Neural-network predictions for known or invented materials (not calculations):

ML-r2SCAN with HSE06's shift predicts that glassy AsTeS (atomic ratio As:Te:S = 43:40:17) (remark: a learned potential made the glass; this method failed a lab check) has an estimated Tauc-plot optical bandgap of 0.9 eV.
ML-r2SCAN with HSE06's shift predicts that glassy Ta–Ba–Si–O (18.7 at.% Ta, 9.7 at.% Ba, 5 at.% Si and 66.6 at.% O) (remark: a learned potential made the glass; this method failed a lab check) has an estimated Tauc-plot optical bandgap of 5.0 eV.
ML-r2SCAN with HSE06's shift gives glassy La–Al–Si–Ca–O–N (14 at.% La, 11.9 at.% Al, 9.9 at.% Si, 5.3 at.% Ca, 48.9 at.% O and 10 at.% N) (remark: a learned potential made the glass; this method failed a lab check) an estimated Tauc-plot optical bandgap of 4.6 eV.
ML-r2SCAN with HSE06's shift predicts that amorphous Si50B45Mg5 oxynitride with 26% N (remark: a learned potential made the glass; this method failed a lab check) has an estimated Tauc-plot optical bandgap of 5.6 eV.
ML-r2SCAN with HSE06's shift predicts that glassy Hf–Al–Si–O (15.8 at.% Hf, 10.9 at.% Al, 8.4 at.% Si and 64.9 at.% O) (remark: a learned potential made the glass; this method failed a lab check) has an estimated Tauc-plot optical bandgap of 5.9 eV.
ML-r2SCAN with HSE06's shift predicts that glassy W–Bi–Si–O (19.4 at.% W, 5.3 at.% Bi, 3.1 at.% Si and 72.3 at.% O) (remark: a learned potential made the glass; this method failed a lab check) has an estimated Tauc-plot optical bandgap of 4.0 eV.
ML-r2SCAN with HSE06's shift predicts that glassy Zr–La–O (31.6 at.% Zr, 2 at.% La and 66.3 at.% O) (remark: a learned potential made the glass; this method failed a lab check) has an estimated Tauc-plot optical bandgap of 5.1 eV.
ML-r2SCAN with HSE06's shift gives amorphous Si47C34Hf19 oxynitride with 15% N (remark: a learned potential made the glass; this method failed a lab check) an estimated Tauc-plot optical bandgap of 4.8 eV.
ML-r2SCAN with HSE06's shift predicts that glassy Hf–Ta–O (31.8 at.% Hf, 1.3 at.% Ta and 66.9 at.% O) (remark: a learned potential made the glass; this method failed a lab check) has an estimated Tauc-plot optical bandgap of 5.3 eV.
ML-r2SCAN with HSE06's shift gives amorphous Ge60In10S20Te10 (remark: a learned potential made the glass; this method failed a lab check) an estimated Tauc-plot optical bandgap of 0.4 eV.
ML-r2SCAN with HSE06's shift gives glassy Te–Hf–Mg–O (24.9 at.% Te, 6.8 at.% Hf, 2.4 at.% Mg and 65.9 at.% O) (remark: a learned potential made the glass; this method failed a lab check) an estimated Tauc-plot optical bandgap of 3.7 eV.
ML-r2SCAN with HSE06's shift predicts that glassy GeTeSe (atomic ratio Ge:Te:Se = 2:44:54) (remark: a learned potential made the glass; this method failed a lab check) has an estimated Tauc-plot optical bandgap of 0.8 eV.